Estimates, from a fitted model

Columns: ML-estimated Debye temperature θ_D [K]; ML-estimated room-temperature thermal conductivity [W/(m K)]; ML-estimated formation enthalpy [eV/atom]
GdMgPt$_3$: 242, 17.5, -0.95
CaCu2SnS4 [Ama2]: 269, 1.43, -0.90
Ca$_{0.931}$Mg$_{1.9786}$Al$_{0.008}$Cd$_{0.0824}$: 355, 41.3, -0.13
Ca$_{0.85}$Ni$_{0.15}$As$_3$: 267, 3.03, -0.54
Na$_{0.15}$Li$_{2.85}$N [P6/mmm]: 637, 4.69, -0.42
HfSi3 [I4/mmm]: 480, 30.0, -0.43
Ba$_3$Cd$_6$InGaSb$_8$: 187, 0.86, -0.49
DyAl$_2$Ir$_5$: 298, 15.1, -0.73